Estimates, from a fitted model

Each compound, then its ML-estimated band gap [electronvolts]
Ir0.44Cr0.56O2 0.60
Tb4Zr(SeO)4 1.20
Ag2SnCdTe4 0.70
BiSbLaO4N 2.12
Gd2.97Y0.03WO6F3 4.08
TbCeS3 1.30
BiGeSe3 0.66
Sb0.2As0.8I3 2.16
Rb2SrSiS4 4.04
AlAs0.57Sb0.43 1.68
MgNiGe0.5Si0.5O4 4.62
BiOBr0.4Cl0.6 2.94
Ga1.91In0.09O3 4.79
Ag1.513Cu0.267Se 0.59
monoclinic Cs2CaP2O7 (#14) 7.06
Tb0.08ScAl0.92O3 6.36